Machine-learning estimates, not calculations

ML-estimated HSE06 gives interstitial C atoms in charge state 0 in SnO (tetragonal) a diffusion barrier of 1.42 eV. ML-estimated r2SCAN predicts that interstitial Co atoms in charge state 0 in zinc-blende GaAs has a migration energy of 0.31 eV. surrogate r2SCAN gives migration of interstitial Mo in ZnSe (F-43m) (zinc-blende, charge +2) a migration energy of 1.05 eV. ML-predicted r2SCAN predicts that palladium hopping via vacancies in TaC (Fm-3m) (rock-salt, on C's site, paired with a vacancy of C) has a long-range migration barrier of 5.59 eV.